These calculated values have been blurred a little, so none is exact.

Based on approximate hybrid DFT (HSE06), the 3D migration barrier for K_{i} diffusion in diamond-cubic carbon (1+ charge state) is estimated at 2.35 eV.
Evaluating the ΔE relative to the closest pair (lowest found, q = -1, d = 4.6 Å) for a N-for-O substitution neighboring a Ti-for-Hf substitution in monoclinic hafnium oxide with approximate DFT (r2SCAN) gives 0.2 eV.
The approximate DFT (r2SCAN) data give the [0 1 0] migration barrier for Mo_{i} diffusion in rutile germanium dioxide (5+ charge state, unpaired electrons: 1) (remark: r2SCAN's barrier changed by +0.49 eV from the smaller supercell to the larger, so it may not be converged in the cell's size) as 2.75 eV.
Note on In0.9375Al0.0625As0.4375P0.5625/In0.5Al0.5As0.5Sb0.5 on GaAs0.125Sb0.875(001): electron barrier from In0.9375Al0.0625As0.4375P0.5625 into In0.5Al0.5As0.5Sb0.5 with approximate HSE06 + spin-orbit coupling is 0.6 eV.
As for Se_Si at the a-Ni0.50Si0.50/Si contact (plane 1, site 1, 4 Si neighbours, sample 3), the electron barrier height shift with approximate r2SCAN (VASP, relaxed) comes out at about -0.59 eV.
What does approximate hybrid DFT (HSE06) give for the complex binding energy for neutral defects (positive means attraction) of a Si-for-Hf substitution neighboring a Sr-for-Hf substitution in HZO (Pc, ordered mixed crystal) (remark: the host may rearrange around Si_Hf–Sr_Hf(0))? about 1.11 eV.
If approximate hybrid DFT (HSE06) is used for a Mg-for-Al substitution neighboring a N-for-O substitution in alpha-alumina (R-3c), the resulting complex binding energy for neutral defects (positive means attraction) is about 1.03 eV.
We report the approximate hybrid DFT (HSE06) metastable (+1/0) level relative to the valence band maximum for a B-for-Ga substitution neighboring a F-for-N substitution in gallium nitride as 2.22 eV.
